a-Ta<sub>2</sub>O<sub>5</sub>-TiO<sub>2</sub>-Y<sub>2</sub>O<sub>3</sub> (molar ratio 43.7:51.9:4.4)
functional: ML-r²SCAN+rVV10
remark: a learned potential made the glass
mass density (ρ): 6.46 g/cm³

Hg<sub>2</sub>Nb<sub>3</sub>O<sub>10</sub>Tl (P3m1, No. 156)
functional: ML-DFT-r2SCAN
rigidity modulus: 40.2 GPa

Cd<sub>2</sub>I<sub>6</sub>Sr (P2/c, No. 13), T/K = 300
functional: ML-r²SCAN+rVV10
κ<sub>L</sub> (isotopically pure): 0.37 W m⁻¹ K⁻¹

interface between CuPd (110) and lithiophosphate-type Li<sub>3</sub>PO<sub>4</sub> (010)
functional: ML-r²SCAN+rVV10
remark: this method failed a lab check
work of separation: 0.70 J m-2

amorphous Ta57Si43 oxynitride with 37% N
functional: ML-DFT-r2SCAN
remark: a learned potential made the glass
estimated bandgap with tail states: 2.38 eV

CsCeTe2 (R-3m)
functional: ML-r²SCAN+rVV10
remark: without LO-TO splitting
top zone-centre optical mode: 137 cm^-1

Cu with Bi in solid solution (900 K)
functional: ML-DFT-r2SCAN
grain boundary segregation free energy: -1.00 eV

HgS (P3221)
functional: ML-DFT-r2SCAN
r2SCAN electronic dielectric constant: 7.41

crystalline Zr<sub>3</sub>TaC<sub>4</sub> on top of a-ZrO<sub>2</sub>
functional: ML-DFT-r2SCAN
remark: a learned potential made the glass; this method failed a lab check
WF_eff: 4.08 eV

Ti10Co5CuRh12Au2 (P-42m), (001) surface
functional: ML-DFT-r2SCAN
WF: 4.69 eV

K<sub>2</sub>PdTe (Cmcm, No. 63)
functional: ML-DFT-r2SCAN
heat of formation: -0.78 eV/atom

a-S<sub>57</sub>Sb<sub>16</sub>Se<sub>15</sub>Ga<sub>12</sub>
functional: ML-r²SCAN+D3
remark: a learned potential made the glass
energy of formation: -0.24 eV/atom

Cr2SbSe4 (C2/m)
functional: ML-r²SCAN+rVV10
free-carrier plasma frequency: 1.60 eV

amorphous Ti46Si29W25 oxide
functional: ML-DFT-r2SCAN
remark: a learned potential made the glass
low-frequency dielectric constant: 11.3

a-SiO<sub>2</sub>-ZrO<sub>2</sub>-Y<sub>2</sub>O<sub>3</sub> (molar ratio 48.1:44.9:7)
functional: ML-r²SCAN+rVV10
remark: a learned potential made the glass
formation energy E<sub>f</sub>: -3.35 eV/atom

ClO<sub>3</sub>Ra<sub>2</sub>Y (P4/nmm, No. 129)
functional: ML-DFT-r2SCAN
heat of formation: -3.19 eV/atom